* melt-quenched amorphous WO3–B2O3–TiO2 (58.6 mol% WO3, 27.4 mol% B2O3, 14 mol% TiO2): ML-r²SCAN with HSE06's shift (remark: a learned potential made the glass; this method failed a lab check) estimated Tauc bandgap Eg 4.21 eV
* melt-quenched amorphous S41W39Te20: ML-r²SCAN with HSE06's shift (remark: a learned potential made the glass; this method failed a lab check) estimated Tauc bandgap Eg 1.81 eV
* melt-quenched amorphous Ta2O5–ZrO2–Nb2O5 (41.4 mol% Ta2O5, 49.6 mol% ZrO2, 9 mol% Nb2O5): ML-r²SCAN with HSE06's shift (remark: a learned potential made the glass; this method failed a lab check) estimated Tauc bandgap Eg 4.55 eV
* melt-quenched amorphous Se56Ti31As13: ML-r²SCAN with HSE06's shift (remark: a learned potential made the glass; this method failed a lab check) estimated Tauc bandgap Eg 1.70 eV
* melt-quenched amorphous SnO2-Ga2O3-WO3 (molar ratio 89.5:5.3:5.3): ML-r²SCAN with HSE06's shift (remark: a learned potential made the glass; this method failed a lab check) estimated Tauc bandgap Eg 2.56 eV
* melt-quenched amorphous GeO2-TiO2-TeO2-HfO2 (molar ratio 73:16:6:5): ML-r²SCAN with HSE06's shift (remark: a learned potential made the glass; this method failed a lab check) estimated Tauc bandgap Eg 4.71 eV
* amorphous Ge21In19Se54Te6: ML-r²SCAN with HSE06's shift (remark: a learned potential made the glass; this method failed a lab check) estimated Tauc bandgap Eg 1.21 eV
* melt-quenched amorphous Te54Ge34Se12: ML-r²SCAN with HSE06's shift (remark: a learned potential made the glass; this method failed a lab check) estimated Tauc bandgap Eg 0.58 eV
* melt-quenched amorphous GeO2–Ta2O5–SiO2 (56.1 mol% GeO2, 27.4 mol% Ta2O5, 16.6 mol% SiO2): ML-r²SCAN with HSE06's shift (remark: a learned potential made the glass; this method failed a lab check) estimated Tauc bandgap Eg 5.07 eV
* amorphous Si58Ta25Nb17 oxynitride with 59% N: ML-r²SCAN with HSE06's shift (remark: a learned potential made the glass; this method failed a lab check) estimated Tauc bandgap Eg 3.26 eV
* melt-quenched amorphous SiO2–Na2O–SrO (55.6 mol% SiO2, 18.3 mol% Na2O, 26 mol% SrO): ML-r²SCAN with HSE06's shift (remark: a learned potential made the glass; this method failed a lab check) estimated Tauc bandgap Eg 5.50 eV
* melt-quenched amorphous HfO2–La2O3–ZrO2 (50.9 mol% HfO2, 24.2 mol% La2O3, 24.8 mol% ZrO2): ML-r²SCAN with HSE06's shift (remark: a learned potential made the glass; this method failed a lab check) estimated Tauc bandgap Eg 5.34 eV
* melt-quenched amorphous ZrO2-Al2O3 (molar ratio 95.8:4.2): ML-r²SCAN with HSE06's shift (remark: a learned potential made the glass; this method failed a lab check) estimated Tauc bandgap Eg 5.11 eV
* melt-quenched amorphous SiO2–B2O3–Y2O3–La2O3 (68.4 mol% SiO2, 13.8 mol% B2O3, 10.5 mol% Y2O3, 7.2 mol% La2O3): ML-r²SCAN with HSE06's shift (remark: a learned potential made the glass; this method failed a lab check) estimated Tauc bandgap Eg 6.59 eV
* melt-quenched amorphous Ge44Te31Se25: ML-r²SCAN with HSE06's shift (remark: a learned potential made the glass; this method failed a lab check) estimated Tauc bandgap Eg 0.58 eV
* melt-quenched amorphous TeO2–HfO2–P2O5–Ta2O5 (51.4 mol% TeO2, 34.3 mol% HfO2, 9.1 mol% P2O5, 5.1 mol% Ta2O5): ML-r²SCAN with HSE06's shift (remark: a learned potential made the glass; this method failed a lab check) estimated Tauc bandgap Eg 3.99 eV
* amorphous Sb18Ag24As11S47: ML-r²SCAN with HSE06's shift (remark: a learned potential made the glass; this method failed a lab check) estimated Tauc bandgap Eg 1.39 eV
* melt-quenched amorphous S88Ge12: ML-r²SCAN with HSE06's shift (remark: a learned potential made the glass; this method failed a lab check) estimated Tauc bandgap Eg 2.45 eV
* amorphous Fe56Al24Na11Ta9 oxide: ML-r²SCAN with HSE06's shift (remark: a learned potential made the glass; this method failed a lab check) estimated Tauc bandgap Eg 4.15 eV
* melt-quenched amorphous TiO2-ZrO2-HfO2 (molar ratio 49:34:17): ML-r²SCAN with HSE06's shift (remark: a learned potential made the glass; this method failed a lab check) estimated Tauc bandgap Eg 4.22 eV
* melt-quenched amorphous Se73Ga22As5: ML-r²SCAN with HSE06's shift (remark: a learned potential made the glass; this method failed a lab check) estimated Tauc bandgap Eg 1.38 eV
* amorphous Hf73Si15Fe12 oxynitride with 23% N: ML-r²SCAN with HSE06's shift (remark: a learned potential made the glass; this method failed a lab check) estimated Tauc bandgap Eg 3.75 eV
* melt-quenched amorphous Al0.8Hf0.2O0.96N0.43: ML-r²SCAN with HSE06's shift (remark: a learned potential made the glass; this method failed a lab check) estimated Tauc bandgap Eg 4.39 eV
* melt-quenched amorphous Ge46S35Sr19: ML-r²SCAN with HSE06's shift (remark: a learned potential made the glass; this method failed a lab check) estimated Tauc bandgap Eg 1.16 eV
* amorphous Ba28Mg8Se45Te19: ML-r²SCAN with HSE06's shift (remark: a learned potential made the glass; this method failed a lab check) estimated Tauc bandgap Eg 1.74 eV
* melt-quenched amorphous Bi2O3–SnO2–GeO2 (58.7 mol% Bi2O3, 27 mol% SnO2, 14.3 mol% GeO2): ML-r²SCAN with HSE06's shift (remark: a learned potential made the glass; this method failed a lab check) estimated Tauc bandgap Eg 3.19 eV
* melt-quenched amorphous Nb2O5–HfO2 (52.7 mol% Nb2O5, 47.3 mol% HfO2): ML-r²SCAN with HSE06's shift (remark: a learned potential made the glass; this method failed a lab check) estimated Tauc bandgap Eg 4.25 eV
* amorphous Al81Ca15La4 oxide: ML-r²SCAN with HSE06's shift (remark: a learned potential made the glass; this method failed a lab check) estimated Tauc bandgap Eg 5.95 eV
* melt-quenched amorphous ScO0.6N0.6: ML-r²SCAN with HSE06's shift (remark: a learned potential made the glass; this method failed a lab check) estimated Tauc bandgap Eg 3.20 eV
* melt-quenched amorphous Al2O3–SrO–SiO2 (37 mol% Al2O3, 47.9 mol% SrO, 15.1 mol% SiO2): ML-r²SCAN with HSE06's shift (remark: a learned potential made the glass; this method failed a lab check) estimated Tauc bandgap Eg 5.38 eV
* melt-quenched amorphous S34As31Zr21Se14: ML-r²SCAN with HSE06's shift (remark: a learned potential made the glass; this method failed a lab check) estimated Tauc bandgap Eg 1.65 eV
* melt-quenched amorphous S61Ga39: ML-r²SCAN with HSE06's shift (remark: a learned potential made the glass; this method failed a lab check) estimated Tauc bandgap Eg 2.58 eV